Surrogate-model predictions

N on C's site next to interstitial Mn in 4H-SiC was studied in surrogate HSE06, where its energy released by the reaction N_C(+1) + Mn_i(+1) → N_C–Mn_i(+2) equals -0.29 eV.